Compound & Space group & Method & ρ(300 K) [μΩ-cm] \\
\hline
LaPd4Ag & F-43m & ML-r2SCAN & 24.9 \\